Predictions of a model fitted to DFT for materials that may not exist:

| crystal | method | remark | work of separation [J/m²] |
|---|---|---|---|
| lithium niobate-type LiTaO3 (10−10)/Pb (111) interface | ML-r²SCAN+rVV10 | this method failed a lab check | 0.35 |
| Ru(0001) on B-ended MgB2(0001) (aluminium diboride structure) | ML-r²SCAN+rVV10 | this method failed a lab check | 5.73 |
| anti-rutile-type Ti2N (110)/Pd (001) interface | ML-r²SCAN+rVV10 | this method failed a lab check | 4.47 |
| thortveitite-type Y2Si2O7 (110)/Pt (001) interface | ML-r²SCAN+rVV10 | this method failed a lab check | 1.20 |